crystal & method & remark & W_sep [J m-2] \\
\hline
Pd(001) on KBr(001) (rock salt structure) & ML-r2SCAN+rVV10 & this method failed a lab check & 0.66 \\
Mo(110) on NbB(111) (CrB structure) & ML-r2SCAN+rVV10 & this method failed a lab check & 4.96 \\
film of Mg (0001) on Ru-terminated RuSi (111) (caesium chloride structure) & ML-r2SCAN+rVV10 & this method failed a lab check & 2.29 \\
film of V (110) on PtSi (111) (MnP structure) & ML-r2SCAN+rVV10 & this method failed a lab check & 4.25 \\
film of CoAl (110) on C (110) (diamond structure) & ML-r2SCAN+rVV10 & this method failed a lab check & 4.38 \\
film of Al3Sc (111) on InTaO4 (−111) (wolframite structure) & ML-r2SCAN+rVV10 & this method failed a lab check & 1.68 \\
film of Pb (001) on ZrN (001) (rock salt structure) & ML-r2SCAN+rVV10 & this method failed a lab check & 1.20 \\
Cu(111) on Ti-ended Ti2AlN(0001) (211 MAX structure) & ML-r2SCAN+rVV10 & this method failed a lab check & 4.41 \\
film of Co (0001) on W2B (101) (CuAl2 structure) & ML-r2SCAN+rVV10 & this method failed a lab check & 4.86 \\
film of V (110) on Ta-terminated Ta2N (10−11) (ε-Fe2N structure) & ML-r2SCAN+rVV10 & this method failed a lab check & 4.82 \\
film of Ir (111) on NbB (111) (CrB structure) & ML-r2SCAN+rVV10 & this method failed a lab check & 5.18 \\
film of Pd (001) on TiC (001) (rock salt structure) & ML-r2SCAN+rVV10 & this method failed a lab check & 3.29 \\
film of Re (0001) on PtSi (111) (MnP structure) & ML-r2SCAN+rVV10 & this method failed a lab check & 3.79 \\
film of Rh (001) on Pd2Si (0001) (Fe2P structure) & ML-r2SCAN+rVV10 & this method failed a lab check & 3.95 \\
film of Cd (0001) on Al2O3 (01−12) (corundum structure) & ML-r2SCAN+rVV10 & this method failed a lab check & 0.62 \\
film of Ag (001) on Ti-terminated CaTiO3 (010) (orthorhombic perovskite structure) & ML-r2SCAN+rVV10 & this method failed a lab check & 0.88 \\
film of Nb (110) on La-terminated La2SiO5 (010) (X1 oxyorthosilicate structure) & ML-r2SCAN+rVV10 & this method failed a lab check & 1.40 \\
Zr(0001) on YAlO3(100) (orthorhombic perovskite structure) & ML-r2SCAN+rVV10 & this method failed a lab check & 2.12 \\
film of Re (0001) on KTaO3 (110) (cubic perovskite structure) & ML-r2SCAN+rVV10 & this method failed a lab check & 1.28 \\
film of Mo (110) on SnO2 (101) (rutile structure) & ML-r2SCAN+rVV10 & this method failed a lab check & 3.64 \\
film of Ir (111) on YPO4 (100) (zircon structure) & ML-r2SCAN+rVV10 & this method failed a lab check & 0.84 \\
film of Ca (001) on Mo2N (101) (anti-anatase structure) & ML-r2SCAN+rVV10 & this method failed a lab check & 2.19 \\
film of Au (111) on PbO (001) (litharge structure) & ML-r2SCAN+rVV10 & this method failed a lab check & 0.68 \\
film of Co (0001) on Hf-terminated SrHfO3 (010) (orthorhombic perovskite structure) & ML-r2SCAN+rVV10 & this method failed a lab check & 1.47 \\